Wherever a method is named below, the value is a machine-learned estimate of what it would give, not a calculation or measurement. Some random noise has been added.

We report the ML-estimated r2SCAN interfacial segregation energy (energy at the preferred interface site, taking the semiconductor interior as zero) for interstitial Mn at the Si(111) face beneath a layer of VGe<sub>2</sub> (remark: an idealized interface) as -2.3 eV.
The short answer is that the ML-estimated r2SCAN segregation energy for an interface between Cd and Si(111) containing a single Ti interstitial (remark: an idealized interface) is -0.57 eV.
Result for the Na_i defect at the boundary between SiGe(001) and a film of Zr<sub>5</sub>Ge<sub>3</sub> (Mn5Si3 type) (remark: an idealized interface), ML-estimated r2SCAN level, interfacial dopant segregation energy: -1.24 eV.
Note on one C atom in an interstitial position at the Si(001) face beneath a layer of Ta<sub>2</sub>Co (remark: an idealized interface): interface segregation energy (referenced to the dopant inside the semiconductor, negative if the best interface site attracts it) with ML-estimated r2SCAN is about -3.8 eV.
The value we adopt for the ML-estimated r2SCAN segregation energy (negative when the best interface site is more stable than a site inside the semiconductor) of a single N atom replacing Si at the interface that Si(001) forms with a-Al<sub>0.6</sub>Ti<sub>0.4</sub>O<sub>1.7</sub> (remark: an idealized interface; a learned potential made the glass) is -1.8 eV.
Going by ML-estimated r2SCAN, the solute segregation energy (energy with the dopant at its preferred interface site less that with it in the semiconductor) for the B_Ge substitutional defect at the boundary between Ge(111) and a film of WNi<sub>4</sub> (remark: an idealized interface) should be about -0.9 eV.
At the ML-estimated r2SCAN level, the best-site segregation energy (interface minus semiconductor interior) for the HfOs/Si(110) heterointerface hosting the Ta_i defect (remark: an idealized interface) is about -2.4 eV.
ML-estimated r2SCAN | Co at an interstitial site at an interface site in the TaPd<sub>2</sub>/Ge(110) stack (remark: an idealized interface) | dopant segregation energy | about -2.3 eV
Question: For one B atom in place of a host Si atom at an interface site in the W/Si(001) stack (remark: an idealized interface), what is the best-site segregation energy in ML-estimated r2SCAN? Answer: -0.5 eV.
Evaluating the segregation energy (best interface site versus semiconductor bulk, negative values favour pile-up) for B occupying one Si site at the interface that Si(001) forms with a-Tb<sub>2</sub>O<sub>3</sub> (remark: an idealized interface; a learned potential made the glass) with ML-estimated r2SCAN gives about -0.47 eV.
Going by ML-estimated r2SCAN, the dopant segregation energy (positive if the dopant prefers the semiconductor interior to every interface site) for the Ag_i defect at the boundary between Ge(001) and a film of a-AlLaO<sub>3</sub> (remark: an idealized interface; a learned potential made the glass) should be -1.2 eV.
In the ML-estimated r2SCAN description of substitutional C on the Si site placed at the Ru<sub>2</sub>Si-on-SiGe(110) interface (remark: an idealized interface), the segregation energy per dopant atom is about 0.85 eV.
Going by ML-estimated r2SCAN, the segregation energy (negative when the best interface site is more stable than a site inside the semiconductor) for N at an interstitial site at the interface that Si(111) forms with NiGe (remark: an idealized interface) should be about -1.3 eV.
According to ML-estimated r2SCAN, the dopant segregation energy for one Pt atom in an interstitial position at the Ge(001) face beneath a layer of Gd<sub>3</sub>Si<sub>5</sub> (remark: an idealized interface) equals -3.8 eV.
The ML-estimated r2SCAN data give the segregation energy (energy change on moving the dopant from inside the semiconductor to its most stable interface site) for Tl on Ge(111) with the Bi_Ge substitutional defect at the interface (remark: an idealized interface) as -1.5 eV.
The entry for an interstitial Mo atom in the interfacial region of EuSi<sub>2</sub>/Si(001) (remark: an idealized interface) records the ML-estimated r2SCAN interfacial segregation energy as -4.1 eV.
Q: What is the ML-estimated r2SCAN best-site segregation energy for the H interstitial at the interface of Sb on SiGe(001) (remark: an idealized interface)? A: -0.85 eV.
Note on the YPd<sub>3</sub> (relaxed from COD 1522384)/Si(001) heterointerface hosting S occupying one Si site (remark: an idealized interface): segregation energy (final minus initial energy as the dopant leaves the semiconductor interior for the best interface site) with ML-estimated r2SCAN is about -1.8 eV.
